Approximate values from a learned model for materials that may not exist (not first-principles results):

crystal  theory  remark  valence offset (film less substrate) [eV]
R-3m CdCN2(01-12) on I-42d AgAlSe2(101), fit 2  ML-r²SCAN+rVV10 with HSE06 band edges  -  -0.56
P-4m2 AlInP2(100) [zincblende (110)] on P-4m2 InGaSb2(100) [zincblende (110)]  ML-r²SCAN+rVV10 with HSE06 band edges  -  -1.00
tetragonal MgF2(100)/hexagonal SrCuAs(10-10) stack  ML-r²SCAN+rVV10 with HSE06 band edges  -  -7.25
rhombohedral RbHoSe2(0001)/rock-salt HoN(100) stack  ML-r²SCAN+rVV10 with HSE06 band edges  4f levels left out  1.12
trigonal CaI2(0001)/tetragonal InGaP2(100) [zincblende (110)] stack  ML-r²SCAN+rVV10 with HSE06 band edges  -  -1.65
tetragonal InGaAs2(100) [zincblende (110)]/rhombohedral Al2O3(01-12) stack  ML-r²SCAN+rVV10 with HSE06 band edges  -  3.72
cubic AlAs(110)/hexagonal GaS(0001) stack  ML-r²SCAN+rVV10 with HSE06 band edges  -  0.42
orthorhombic SrCaSi(100)/zircon-type TaBO4(110) stack, coincidence cell 2  ML-r²SCAN+rVV10 with HSE06 band edges  -  4.73
PbFCl-type LaSF(001)/tetragonal BaTiO3(100) stack  ML-r²SCAN+rVV10 with HSE06 band edges  -  0.12
γ-AgI(100)/zircon-type HfSiO4(110) stack, coincidence cell 2  ML-r²SCAN+rVV10 with HSE06 band edges  -  3.79
cubic CsF(100)/chalcopyrite CuBS2(103) stack, coincidence cell 4  ML-r²SCAN+rVV10 with HSE06 band edges  -  -0.93
zinc-blende BeTe(110)/trigonal Ag2BaS2(10-11) stack, coincidence cell 2  ML-r²SCAN+rVV10 with HSE06 band edges  -  0.35
rhombohedral CsICl2(01-12)/trigonal CaI2(0001) stack  ML-r²SCAN+rVV10 with HSE06 band edges  -  0.14
orthorhombic Au2O3(110)/fluorite CaF2(110) stack  ML-r²SCAN+rVV10 with HSE06 band edges  -  2.74
trirutile Bi2MgO6(100)/hexagonal Li3As(0001) stack  ML-r²SCAN+rVV10 with HSE06 band edges  -  -1.84
R3m RbIO3(11-20) on F-43m ScPdSb(100)  ML-r²SCAN+rVV10 with HSE06 band edges  -  -3.48
Fm-3m KI(100) on F-43m SiC(110)  ML-r²SCAN+rVV10 with HSE06 band edges  -  -1.00
orthorhombic YAlO3(001)/La2Zr2S7(110) [Fd-3m] stack  ML-r²SCAN+rVV10 with HSE06 band edges  -  -2.01
P-3m1 MgCl2(0001) on P21/c TaON(100)  ML-r²SCAN+rVV10 with HSE06 band edges  -  -1.29
pyrochlore Gd2Ti2O7(100)/trigonal MgI2(0001) stack  ML-r²SCAN+rVV10 with HSE06 band edges  4f levels left out  -0.11
rhombohedral SrCN2(01-12)/sillenite Bi12GeO20(110) stack  ML-r²SCAN+rVV10 with HSE06 band edges  -  0.71
hexagonal Na3Sb(0001)/cubic Si(110) stack  ML-r²SCAN+rVV10 with HSE06 band edges  -  -0.10
cubic ZnSe(110)/tetragonal ZrO2(001) stack  ML-r²SCAN+rVV10 with HSE06 band edges  -  2.99
orthorhombic GeS(100)/tetragonal SnO2(100) stack  ML-r²SCAN+rVV10 with HSE06 band edges  -  3.16